# Learned estimates of DFT results for materials that may not exist

With ML-DFT-r2SCAN, we obtain for HfGeO₄ (#1) a maximum effective transverse piezoelectric coefficient e_31,f of 0.90 C m⁻².
With ML-r2SCAN+rVV10 and r2SCAN, we obtain for MnAl₆Zn₃Ag₆Te₁₃S₃ (#5) a maximum effective transverse piezoelectric coefficient e_31,f of 0.106 C m⁻².
With ML-DFT-r2SCAN, we obtain for NaLiSO₄ (#159) a maximum effective transverse piezoelectric coefficient e_31,f of 0.165 C m⁻².
With ML-DFT-r2SCAN, we obtain for SiRuSe (#186) a maximum effective transverse piezoelectric coefficient e_31,f of 0.343 C m⁻².